# Neural-network predictions for possibly hypothetical materials

Compound & Space group & Functional & Remark & Result \\
\hline
Ca$_{3}$MnN$_{3}$ & #176 & ML-HSE06 & - & predicted E$_{gap}$ 1.01 eV \\
Mg$_{3}$La contact on ZnSe(001) & - & ML-r2SCAN & - & specific interfacial energy -1.71 J m-2 \\
MoO(TeO$_{4}$) & #2 & ML-r²SCAN+U and HSE06 & - & static k value 22.2 \\
Zn(0001)/Ti-ended Ti$_{2}$SnC(0001) (211 MAX structure) & - & ML-r²SCAN+rVV10 & this method failed a lab check & work of separation 3.47 J m-2 \\